Calculated results with some random noise added

orthorhombic hafnium oxide (HfO2) in #29, missing oxygen atom (V_O) by approximate HSE06 hybrid DFT → (+1/0) CTL above the VBM 3.88 eV